Predictions of a model fitted to DFT for materials that may not exist

With ML-DFT-r2SCAN, we obtain for lead titanate (PbTiO3) [P4mm, tetragonal] an electronic permittivity by r2SCAN of 5.82. With ML-DFT-r2SCAN, we obtain for crystalline Ag3Ru on an amorphous Al2O3 substrate (remark: a learned potential made the glass) a unrelaxed work of separation of 0.86 J/m².